Rough figures, taken from calculations and perturbed at random.

If approximate r2SCAN with HSE06 band edges is used for PtSn<sub>4</sub> on AlGaN<sub>2</sub>(0001) (remark: this method failed its lab check), the resulting n-type Schottky barrier height is 1.60 eV.
Our approximate r2SCAN with HSE06 band edges estimate of the p-type Schottky barrier height for Nb on BAs(001) (remark: this method failed a lab check: a barrier's change between two contacts on one III–V crystal; this method failed a lab check: a barrier's change between two nitrides or other such compounds on Si or Ge) is 1.05 eV.
Method: approximate DFT (r2SCAN); property: energy to transfer the dopant from the GaAs interior to the interface; structure: Sc_Ga or Sc_In at the In<sub>0.25</sub>Ga<sub>0.75</sub>As/GaAs(001) interface (sheet concentration of 0.78×10¹⁴ atoms/cm²); value: -0.2 eV.
Note on the a-P<sub>2</sub>Zr<sub>2</sub>O<sub>9</sub>/Si interface (remark: a learned potential made the glass; this method failed its lab check): conduction-edge offset (barrier for electrons) with approximate r2SCAN with hybrid band edges is about 2.2 eV.
System: Ta in Mo at 650 K; functional: approximate DFT (r2SCAN); GB segregation free energy: about -0.2 eV.
The table lists the approximate hybrid DFT (HSE06) interfacial segregation energy (Ge bulk reference) for Se in place of Ge or Si at the interface of Si0.5Ge0.5 on Ge(001) (1.55×10¹⁴ per cm²) (remark: the alloy is an ordered stand-in) as about -0.2 eV.
Note on N on O's site next to a vacancy of O in anatase TiO2 (I41/amd) (remark: a level of N_O–v_O may be missing): metastable E<sub>c</sub> − ε(6+/5+) with approximate hybrid DFT (HSE06) is about 1.24 eV.
[approximate r2SCAN (Ansatz, on VASP's structure, cells: 2)] The energy change on segregation from the bulk for Se for Ge in plane 5 (site 3, with 1 Ge and 3 Si as neighbours) at a contact of amorphous Ti0.33(Si,Ge)0.67 on Si0.5Ge0.5, sample 4 is -0.29 eV.
Method: approximate hybrid DFT (HSE06); property: binding energy of the complex (positive = bound) for Ge<sub>Al</sub>′ + Ge<sub>Al</sub><sup>•</sup> → (Ge<sub>Al</sub>-Ge<sub>Al</sub>)<sup>×</sup>; structure: Ge at the Al position complexed with Ge at the Al position in sapphire (alumina); value: 0.51 eV.
The approximate DFT (r2SCAN) result for the lowest total energy found for defects 3.86 Å apart minus that of the nearest pair in the -1 charge state of N at the O position complexed with Y at the Al position in α-alumina is -0.2 eV.
System: P_Ge at the GaAs/Ge(001) heterointerface (sheet concentration of 1.55×10¹⁴ atoms/cm²); functional: approximate hybrid DFT (HSE06); interfacial segregation energy (Ge bulk reference): about -0.16 eV.
According to approximate HSE06+SOC, the energy change on segregation from the bulk for the Ga dopant occupying Si site 2 in layer 2 of an amorphous Ti<sub>0.50</sub>(Si,Ge)0.50 contact to Si<sub>0.5</sub>Ge<sub>0.5</sub> (2 Ge and 2 Si nearest neighbors, sample 3) equals about -0.66 eV.
Note that the approximate r2SCAN (VASP, relaxed, force limit: 0.012) Φ<sub>Bn</sub> shift for B for Si in the film (site 11, with 7 Ti and 2 Si as neighbours) at a contact of amorphous Ti0.50Si0.50 on Si, sample 7 is about -0.04 eV.
The approximate DFT (r2SCAN) upper-bound estimate of the (0 1 0) in-plane migration energy barrier for Li diffusing interstitially in polar orthorhombic hafnium oxide (+1 charge state) is 1.55 eV.
